Calculated results with some random noise added

| Formula | Space group | System | Method | Remark | Result |
|---|---|---|---|---|---|
| monoclinic HfO2 | - | nearest-neighbor pair of a F_i interstitial and indium in place of one hafnium atom | approximate HSE06 | In_Hf–F_i(0) can rearrange into a lower defect; the host may rearrange around In_Hf–F_i(0); In_Hf–F_i can rearrange into a lower defect; the host may rearrange around F_i(0); F_i can rearrange into a lower defect | binding energy (attraction positive) for In_Hf(0) + F_i(0) → In_Hf–F_i(0) 1.38 eV |
| silicon | - | first-neighbour pair formed by Ga on the Si sublattice and the F interstitial | approximate HSE06 | - | binding energy (positive if they attract) (Ga_Si(-1) + F_i(+1) → Ga_Si–F_i(0)) 1.23 eV |
| wurtzite AlN | - | nearest-neighbor pair of Mg on the Al site and a Ga atom occupying an Al site | approximate HSE06 | - | binding energy (positive if they attract) (Ga_Al(0) + Mg_Al(-1) → Ga_Al–Mg_Al(-1)) -0.47 eV |
| 4H-SiC | P63mc | nearest-neighbor pair of a V_Si vacancy and P at a Si site | approximate HSE06 | P_Si–v_Si can rearrange into a lower defect; v_Si can rearrange into a lower defect | energy lowering upon pairing, P_Si(+1) + v_Si(-1) → P_Si–v_Si(0) 0.19 eV |